Surrogate-model predictions

Ba on Zr's site next to N on O's site in monoclinic ZrO2 (space group P21/c) was studied in estimated HSE06, where its pair binding energy at total charge -1 equals 1.52 eV. Within estimated HSE06, a F interstitial beside a Sb_Si substitution in 4H-SiC (space group P63mc) is found to have a complex binding energy for total charge 0 of 0.6 eV. Within ML-HSE06, a complex of interstitial Cr and the F_O substitutional defect at nearest-neighbour separation in A-La2O3 is found to have a binding energy associated with F_O(0) + Cr_i(-1) → F_O–Cr_i(-1) of 0.65 eV. The In_Ti-K_i complex in anatase TiO2 was studied in ML-HSE06, where its energy gain upon In_Ti(-1) + K_i(+1) → In_Ti–K_i(0) equals 0.18 eV. Within ML-estimated HSE06, interstitial vanadium complexed with a niobium atom occupying a hafnium lattice site in monoclinic hafnium dioxide (space group P2₁/c, monoclinic) is found to have a binding energy for Nb_Hf′ + vanadiumᵢ′ ⇌ (Nb_Hf–vanadiumᵢ)′′ (> 0 is attractive) of 0.4 eV. Interstitial F next to interstitial Fe in silicon was studied in surrogate HSE06, where its binding energy of the pair in charge state 0 equals 1 eV. An extra, interstitial O atom beside a Sc_Ga substitution in β-Ga2O3 was studied in ML-predicted HSE06, where its stabilization energy of the pair in Sc_Ga(0) + O_i(0) → Sc_Ga–O_i(0) equals 0.37 eV. Within ML-predicted HSE06, the C interstitial and the B-on-Si substitution on neighbouring sites in quartz (SiO2) (space group P3221) is found to have a binding energy with the Fermi level at the valence band's top of 2.77 eV. Al on Ge's site next to Br on O's site in quartz-type GeO2 was studied in surrogate HSE06, where its fixed-charge binding energy (q = +2) equals 0.41 eV. A complex of F substituting for C and N replacing a C atom in cubic diamond (C) was studied in ML-HSE06, where its fixed-charge binding energy for F_C(0) + N_C(0) → F_C–N_C(0) equals 4.98 eV. Zn at an interstitial site as a nearest neighbour of the Li interstitial in wurtzite ZnO was studied in ML-HSE06, where its neutral complex dissociation energy equals -0.32 eV. Within surrogate HSE06, In substituting for B paired with a Te_As substitution in cubic BAs is found to have a stabilization energy of the pair in In_B(0) + Te_As(+1) → In_B–Te_As(+1) of -0.11 eV. A nearest-neighbor pair of an O interstitial and a Sc atom occupying a Ga site in In0.5Ga0.5As, with In and Ga in alternate (001) planes (the real alloy is mostly random) was studied in estimated HSE06, where its binding energy in the neutral charge state equals 0.31 eV. Within ML-estimated HSE06, the nearest-neighbour configuration of the Sr_W substitutional defect and Nb at a site normally held by W in 2H-WSe2 is found to have an energy released by the reaction Nb_W(-1) + Sr_W(+1) + h⁺ → Nb_W–Sr_W(+1) of 0.72 eV. Within ML-predicted HSE06, the Be_Ga-Te_As complex in zinc-blende GaAs (space group F-43m) is found to have a complex binding energy with E_F at mid-gap of 0.48 eV. N on O's site next to Ta on In's site in crystalline InGaZnO4, with Ga and Zn ordered in rows was studied in ML-predicted HSE06, where its binding energy (positive if they attract) (between neutral defects) equals 1.96 eV. Within ML-HSE06, the first-neighbour pair formed by In occupying one Zr site and an interstitial O atom in Hf0.5Zr0.5O2 in hafnia's polar orthorhombic form, with Hf and Zr in alternate (001) planes is found to have an energy released by the reaction In_Zr(0) + O_i(+2) → In_Zr–O_i(+2) of 0.64 eV. Within ML-estimated HSE06, substitutional Cl on the N sublattice paired with a Li atom at an interstitial site in wurtzite GaN is found to have a pair binding energy (Cl_N(+2) + Li_i(+1) → Cl_N–Li_i(+3)) of -0.85 eV. Within ML-HSE06, a nearest-neighbor pair of Zn on the Si site and Zn in place of one Si atom in orthorhombic Si2N2O is found to have a binding energy for Zn_Si(-1) + Zn_Si(0) → Zn_Si–Zn_Si(-1) of 0.85 eV. A complex of B at a site normally held by Si and the Te_N substitutional defect at nearest-neighbour separation in β-Si3N4 was studied in estimated HSE06, where its stabilization energy of the pair in B_Si(-1) + Te_N(+1) → B_Si–Te_N(0) equals 1.9 eV. A complex of Be at an interstitial site and a vacant Si site at nearest-neighbour separation in hafnon, HfSiO4 was studied in surrogate HSE06, where its charge-conserving binding energy for v_Si(-4) + Be_i(+2) → v_Si–Be_i(-2) equals 5.49 eV. Na on Ga's site next to interstitial Cu in zinc-blende GaSb was studied in ML-predicted HSE06, where its binding energy (Fermi level at the valence band's top) equals 0.55 eV. Within surrogate HSE06, As on Al's site next to Si on Al's site in wurtzite AlN is found to have a defect-pair binding energy for As_Al(-2) + Si_Al(+1) + e⁻ → As_Al–Si_Al(-2) of 1.39 eV.